# Estimates from a network trained on simulations

Calculations on Ni₅Ag₈Ir₅W₂ (Amm2) with ML-r2SCAN meta-GGA yield a DOS(EF) of 0.533 per eV per atom.
With ML-r2SCAN meta-GGA, we obtain for SrIn2Cu4PIr3Rh6 (P2/m) a DOS(EF) of 0.705 per eV per atom.